Estimates, from a fitted model

Columns: ML-estimated lattice constant a [ångströms]; ML-estimated modulus of rigidity [gigapascals]; ML-estimated average volume per atom [Å³]
LuFe₁.₇Ni₀.₃Si₂ (I4/mmm, no. 139) | 3.906 74 14.7
KCu₃.₆₈Ag₀.₃₂S₃ (P4/mmm, no. 123) | 3.997 18.8 18.2
EuCu2.18Pd0.02Si2 (I4/mmm) | 4.193 55 16.5
LuNi (Pm3̄m, no. 221) | 3.332 40.7 18.4
Sm₂Si₉RhGe₂ (P4/nmm, no. 129) | 7.38 62 18.0
Nd₉Sb₁₆Cl₃ (P6₃/m, no. 176) | 8.78 30.1 28
Ag₈.₉₁Sb₀.₀₉Pd (Fm3̄m, no. 225) | 8.32 34.3 16.8
RbSrTiO3F (P-6m2) | 4.335 39.9 15.8
DyAsPt₃ (P4/nmm, no. 129) | 5.652 55 17.7
AlNiCo₂ (Fm3̄m, no. 225) | 4.975 74 11.6
SrCaSe₂ (R3̄m, no. 166) | 4.558 32.0 28
Sr2KOsO6 (I4/m) | 6.80 31.1 14.6
Mg₂YbAs₂ (P3̄m1, no. 164) | 4.342 39.1 23
Ni₀.₄₈₈₅Mg₀.₄₈₈₅Al₀.₀₄₃Ge₀.₉₈O₃ (R3̄, no. 148) | 5.224 89 10.1
MgPt₂Si (Fm3̄m, no. 225) | 7.23 64 14.7
SrZrPF (P4/nmm, no. 129) | 3.854 43.9 19.5
PdRh₂Sn (Fm3̄m, no. 225) | 5.709 64 15.3
CaGa₂H₈ (I4₁cd, no. 110) | 7.72 11.6 12.5
LaRh₉Si₄ (I4/mcm, no. 140) | 7.84 86 14.6
huntite-type PrFe₃(BO₃)₄ | 9.58 57 10.1
LiP3(H2Ge) (P63/mcm) | 8.58 12.5 17.4
Yb₆CdSe₂ (P6̄2m, no. 189) | 7.90 23.9 29
AgAuPt₂ (Fm3̄m, no. 225) | 3.893 56 15.7
Ho5Te6 (P-31c) | 8.06 27.6 30